ML-r²SCAN+rVV10 predicts that the C2/m Ni3Sn4(001)/Cmc21 Ag2GeS3(010) interface (remark: this method failed a lab check) has an ideal work of separation (W_sep) of 1.17 J m-2.